# Properties predicted by machine learning for possibly hypothetical materials (not first-principles results)

According to ML-DFT-r2SCAN, FeNiO4 (space group R-3m) has a plasma frequency of 2.0 eV.
At the ML-r2SCAN with HSE06 band edges level, a hydrogen interstitial in zinc metagermanate (space group R3c) (under the most favorable growth conditions for the defect) (remark: further charges may be stable) shows a formation energy with Fermi level in mid gap of 0.3 eV.
According to ML-DFT-r2SCAN, Nb2V3Fe5Ni2B4 (space group Cmmm) has a plasma frequency of 2.3 eV.
According to ML-DFT-r2SCAN, Cd2GaMo3Se8 (space group R-3m) (remark: without LO-TO splitting) has a top optical phonon of 261 cm-1.
According to ML-DFT-r2SCAN, GaHF2(201) (space group P4/mbm) has an ionization energy of 7.8 eV.
At the ML-DFT-HSE06 level, La4Ce3Se12(010) (space group P-1) (from the bulk band edges) shows an ionization energy of 5.7 eV.
According to ML-DFT-r2SCAN, KDy(CO3)2 (space group C2/c) has an energy of formation of -2.3 eV/atom.
According to ML-DFT-r2SCAN, KLiBaF4 (space group Cmcm) has a mean electron mass of 0.6 m_e.